None of the values below was calculated or measured; each is a machine-learned estimate of what the named method would yield. Some random noise has been added.

Next is Ga-terminated Ti2GaC(0001) (211 MAX structure) coated with Pt(111), with 0.89 ML of Mn at the boundary (remark: not checked against measurements), where ML-estimated DFT-r2SCAN puts the relaxed film-substrate work of separation at about 3.99 J/m2.
Modelling Rh(111) deposited over 8.2 Mg atoms per square nanometre on LiNbO3(11-20) (lithium niobate structure) (remark: not checked against measurements) with ML-estimated DFT-r2SCAN, one finds that the relaxed work of adhesion is 1.41 J/m2.
We consider the Ru(0001)/Nb2O5(111) (B-type pentoxide structure) interface after the addition of 4.0 atoms of P per square nanometre (remark: not checked against measurements), for which the ML-estimated DFT-r2SCAN work of separation is 0.1 J/m2.
For the work of separation after relaxation for La2SiO5(-101) (X1 oxyorthosilicate structure) coated with TiAl(101), with O at a coverage of 1/3 ML at the boundary (remark: this method failed a lab check: a work of adhesion's change between two substrates), the ML-estimated r2SCAN+rVV10 value is about 1.20 J/m2.
Based on ML-estimated DFT-r2SCAN, the work of adhesion (energy per area to part the interface into relaxed surfaces, leaving the impurity where the energy is lower) for the Ag(001)/Sr-terminated SrHfO3(010) (orthorhombic perovskite structure) interface with B at an areal density of 13.5 nm^-2 (remark: not checked against measurements) is estimated at 1.07 J/m2.
With exchange and correlation described by ML-estimated r2SCAN+rVV10, the separation energy per unit area (after relaxation, impurity kept on the side that minimizes the energy) for the In(101)/SrMoO3(110) (cubic perovskite structure) boundary decorated with H at 2.7 atoms per nm² (remark: this method has passed no lab check, and failed one on pairs that react) is 0.5 J/m2.
At the ML-estimated r2SCAN+rVV10 level, the work of separation after relaxation for the TiN(001)/Ni2B(101) (CuAl2 structure) junction incorporating N at 6.3 atoms per nm² (remark: this method has passed no lab check, and failed one on pairs that react) is 1.13 J/m2.
We report the ML-estimated DFT-r2SCAN relaxed interfacial work of separation for the Ag(111)-on-Ca-terminated CaSnO3(010) (orthorhombic perovskite structure) interface carrying 1.2e15 atoms/cm² of Mg (remark: not checked against measurements) as about 1.3 J/m2.
For MgB-terminated MgB2(10-14) (aluminium diboride structure) coated with Al(111), with an amount of N equivalent to 0.62 ML at the boundary (remark: this method has passed no lab check, and failed one on pairs that react), the ML-estimated r2SCAN+rVV10 relaxed work of separation (cost per unit area of detaching the film, with the impurity on the more favourable face) is 2.5 J/m2.
Note that the ML-estimated DFT-r2SCAN film-substrate work of separation (including relaxation, with the impurity remaining on the surface where it is more stable) for the In(101)/Sr-terminated SrVO3(001) (cubic perovskite structure) interface with 0.88 ML of N (remark: not checked against measurements) is 0.1 J/m2.
Our ML-estimated r2SCAN+rVV10 estimate of the work of separation (relaxed, with the impurity staying on whichever surface gives the lower energy) for Cu(111) in contact with NiGe(111) (MnP structure) across an interface containing Cr at a dose of 1.3e15 cm^-2 (remark: this method has passed no lab check, and failed one on pairs that react) is 3.57 J/m2.
This section concerns TiSi(001) (FeB structure) covered first with an amount of Cl equivalent to 0.65 ML and then with Al3Sc(111) (remark: this method has passed no lab check, and failed one on pairs that react), whose relaxed separation energy per unit area in ML-estimated r2SCAN+rVV10 is 1.1 J/m2.
[ML-estimated r2SCAN+rVV10] The relaxed work of separation (cost per unit area of detaching the film, with the impurity on the more favourable face) for a film of Fe(110) on Al-terminated LiAlO2(101) (γ-LiAlO2 structure) with 8.4 atoms of H per square nanometre at the interface (remark: this method failed a lab check: a work of adhesion's change between two substrates) is 1.3 J/m2.
The ML-estimated r2SCAN+rVV10 prediction for the separation energy per unit area (after relaxation, impurity kept on the side that minimizes the energy) of Ru(0001) deposited over an amount of B equivalent to 0.80 ML on TaB(111) (CrB structure) (remark: this method has passed no lab check, and failed one on pairs that react) is 5.10 J/m2.
The ML-estimated DFT-r2SCAN data give the interfacial work of separation (both surfaces relaxed, impurity retained by the one that binds it more strongly) for CuZn(110) on GaN(10-10) (wurtzite structure) with C at an areal density of 6.1 nm^-2 trapped beneath the film (remark: not checked against measurements) as 1.27 J/m2.
Applied to the Cu(111)/LiF(110) (rock salt structure) boundary decorated with 0.55 ML of P (remark: this method failed a lab check: a work of adhesion's change between two substrates), ML-estimated r2SCAN+rVV10 gives the relaxed separation energy per unit area as 0.3 J/m2.
